Q: What does ML-r2SCAN+rVV10 give for a (20-1) slab of Zn3Al2Te6 in C2?
A: The E_vac − E_VBM is 5.40 eV.

Q: What does ML-r2SCAN+rVV10 give for a (11-20) slab of CO2 in R-3?
A: The E_vac − E_VBM is 9.07 eV.

Task: estimate the ML-r2SCAN result for a (11-20) slab of RbNa11Rh6F36 in P3.
Answer: E_vac − E_VBM 7.06 eV

Q: What does ML-r2SCAN give for a (10-10) slab of Mg2SrBAs3 in P63/mmc?
A: The E_vac − E_VBM is 4.21 eV.